ML-r²SCAN+rVV10 gives ZnGa2O4(001) with a Co(0001) overlayer (remark: this method failed a lab check) an ideal work of separation of 1.4 J m⁻². ML-r²SCAN+rVV10 gives ZnWO4(010) with a Ti(0001) overlayer (remark: this method failed a lab check) an ideal work of separation of 3.2 J m⁻².